Learned estimates of DFT results for materials that may not exist (not first-principles results)

* orthorhombic Zr<sub>3</sub>Pd<sub>4</sub>Si<sub>4</sub> (space group Pnnm): ML-r²SCAN imaginary part of the dielectric constant due to interband transitions at 5 eV 9.3
* orthorhombic CaLa<sub>3</sub>Se<sub>4</sub> (space group Pnma): ML-r2SCAN+rVV10 imaginary part of the dielectric constant due to interband transitions at 5 eV 7.30
* tetragonal SrNi<sub>2</sub>P<sub>2</sub> (space group I4/mmm): ML-r²SCAN imaginary part of the dielectric constant due to interband transitions at 5 eV 6.95
* trigonal CuNb<sub>2</sub>S<sub>4</sub> (space group P3m1): ML-r2SCAN+rVV10 imaginary part of the dielectric constant due to interband transitions at 5 eV 10.8
* Y5AuIn4 (space group P4/mmm): ML-r²SCAN imaginary part of the dielectric constant due to interband transitions at 5 eV 6.35
* monoclinic Sc<sub>2</sub>BGeSi (space group C2/m): ML-r²SCAN imaginary part of the dielectric constant due to interband transitions at 5 eV 10.3
* orthorhombic NiPd<sub>3</sub>Ge<sub>2</sub> (space group Ibam): ML-r²SCAN imaginary part of the dielectric constant due to interband transitions at 5 eV 7.35
* tetragonal SrSc<sub>3</sub>Ga<sub>4</sub> (space group P4/mmm): ML-r²SCAN imaginary part of the dielectric constant due to interband transitions at 5 eV 6.94
* tetragonal La<sub>2</sub>NiSr<sub>3</sub>Ge<sub>4</sub> (space group P-4m2): ML-r²SCAN imaginary part of the dielectric constant due to interband transitions at 5 eV 6.87
* monoclinic Ba<sub>2</sub>AgMo<sub>6</sub>Si (space group C2/m): ML-r²SCAN imaginary part of the dielectric constant due to interband transitions at 5 eV 7.95
* tetragonal CrZrSeF<sub>2</sub> (space group P4/mmm): ML-r²SCAN imaginary part of the dielectric constant due to interband transitions at 5 eV 3.88
* trigonal Er<sub>4</sub>MgMo<sub>3</sub>C<sub>9</sub> (space group P-3m1): ML-r²SCAN imaginary part of the dielectric constant due to interband transitions at 5 eV 8.21
* F2Mg3Pd2Al (space group P2/m): ML-r²SCAN imaginary part of the dielectric constant due to interband transitions at 5 eV 3.07
* tetragonal Cu<sub>3</sub>W<sub>3</sub>Zn<sub>2</sub> (space group I-42m): ML-r²SCAN imaginary part of the dielectric constant due to interband transitions at 5 eV 11.2
* orthorhombic Ca<sub>2</sub>Pt<sub>3</sub>Zn<sub>4</sub> (space group Fmmm): ML-r²SCAN imaginary part of the dielectric constant due to interband transitions at 5 eV 5.31
* hexagonal LaC<sub>3</sub> (space group P6<sub>3</sub>/mmc): ML-r²SCAN imaginary part of the dielectric constant due to interband transitions at 5 eV 2.56
* tetragonal Zr<sub>5</sub>Ta<sub>3</sub>ZnGaN<sub>8</sub> (space group P4/nmm): ML-r²SCAN imaginary part of the dielectric constant due to interband transitions at 5 eV 6.70
* orthorhombic Ca<sub>2</sub>PdGa<sub>3</sub> (space group Pmm2): ML-r²SCAN imaginary part of the dielectric constant due to interband transitions at 5 eV 5.53
* orthorhombic Ti<sub>5</sub>NbPt<sub>4</sub> (space group Pmmm): ML-r²SCAN imaginary part of the dielectric constant due to interband transitions at 5 eV 12.2
* monoclinic La<sub>3</sub>Ag<sub>2</sub>In<sub>4</sub> (space group C2/m): ML-r²SCAN imaginary part of the dielectric constant due to interband transitions at 5 eV 7.39
* orthorhombic ScP<sub>12</sub>Sb<sub>3</sub> (space group Cmcm): ML-r²SCAN imaginary part of the dielectric constant due to interband transitions at 5 eV 11.6
* trigonal Ti<sub>2</sub>Os<sub>3</sub>Al (space group P-3m1): ML-r²SCAN imaginary part of the dielectric constant due to interband transitions at 5 eV 14.5
* monoclinic Y<sub>5</sub>PdSe<sub>4</sub> (space group C2/m): ML-r²SCAN imaginary part of the dielectric constant due to interband transitions at 5 eV 6.99
* monoclinic OsCu<sub>2</sub>Si<sub>8</sub> (space group C2/m): ML-r²SCAN imaginary part of the dielectric constant due to interband transitions at 5 eV 14.2
* hexagonal Ti<sub>4</sub>TlSbC<sub>2</sub> (space group P-62m): ML-r²SCAN imaginary part of the dielectric constant due to interband transitions at 5 eV 12.6
* Zn6Ag9Pt20Rh5 (space group Amm2): ML-r²SCAN imaginary part of the dielectric constant due to interband transitions at 5 eV 5.20
* triclinic Cu<sub>6</sub>ZnIn (space group P1): ML-r²SCAN imaginary part of the dielectric constant due to interband transitions at 5 eV 5.96
* tetragonal SrCo<sub>2</sub>Sb<sub>2</sub> (space group I4/mmm): ML-r²SCAN imaginary part of the dielectric constant due to interband transitions at 5 eV 8.38
* cubic Ca<sub>8</sub>Pt (space group Fm-3m): ML-r²SCAN imaginary part of the dielectric constant due to interband transitions at 5 eV 2.63
* NpN (space group R-3m): ML-r²SCAN imaginary part of the dielectric constant due to interband transitions at 5 eV 6.97
* triclinic Ta<sub>2</sub>AlV<sub>3</sub>B<sub>10</sub> (space group P1): ML-r²SCAN imaginary part of the dielectric constant due to interband transitions at 5 eV 10.8
* orthorhombic La<sub>5</sub>PrZrIr<sub>6</sub>Os (space group Cmmm): ML-r²SCAN imaginary part of the dielectric constant due to interband transitions at 5 eV 10.4